Estimates, from a fitted model

Columns: ML-estimated Young's modulus [gigapascals]; ML-estimated linear thermal expansion coefficient [10⁻⁶ K⁻¹]; ML-estimated average volume per atom [Å^3]; ML-estimated melting temperature [K]; ML-estimated coefficient of thermal conductivity [W/(m K)]
Ba2Ag | 18.7 21.3 45 839 8.0
Hf0.84Ta0.16C0.94 | 466 7.2 12.5 3900 30.8
CdTiNi2Sb2 | 121 12.1 18.5 1230 3.02
Ta0.432W0.108Fe0.3Al0.16 | 265 7.7 14.9 1964 7.5
LaHo2NbSe7 | 85 13.0 24 1694 0.65
Ta2V1.9Si2.1 | 314 7.7 14.6 2533 17.4
WC0.94N0.06 | 633 4.4 10.4 3172 69
Ti0.61W0.39C (Fm-3m) | 519 7.1 10.2 3185 32.3